## film of Fm-3m CaO(100) on I-42m Cu2WS4(001)
ML-r2SCAN+rVV10 results
remark: this method failed a lab check
interface separation energy: 0.35 J m-2

## CoNi7Si8 (cobalt nickel silicide) (space group P-1), (-1 1 1) surface plane
an ML model of the study of adsorption in HSE06 (starting from r2SCAN's structures) results
Cl adsorption energy (HSE06): -1.49 eV

## film of Pm-3m YZn(100) on C2/c YNbO4(010)
ML-r2SCAN+rVV10 results
remark: this method failed a lab check
interface separation energy: 1.74 J m-2

## monolayer MoSSe (S side down) on an In(001) electrode
ML-r2SCAN+rVV10 results
ideal work of separation (unrelaxed): 0.45 J m-2